A fitted model's guesses for known or invented materials (not simulated directly).

compound & symmetry & functional & remark & result \\
\hline
RhMoNb$_6$ & I4/mmm & ML-r2SCAN, quasi-harmonic to first order & - & α$_V$/3 at room temperature (r2SCAN) 6 ×10⁻⁶ K⁻¹ \\
Mg$_4$LaP$_2$ & R$\bar{3}$m & ML-hybrid DFT (HSE06) & - & predicted bandgap 0.0 eV \\
crystalline GaAg gate electrode on a-Al$_2$O$_3$ & - & ML-DFT (r2SCAN) & a learned potential made the glass & unrelaxed work of separation 0.6 J/m^2 \\
SnZn$_2$GeP$_4$ & I$\bar{4}$ & ML-DFT (r2SCAN) & - & bulk elastic modulus 78 GPa \\